Machine-learning estimates, not calculations

1. diamond, Si_C-Sn_C pair: ML-estimated HSE06 equilibrium binding energy at the valence band's top -1.79 eV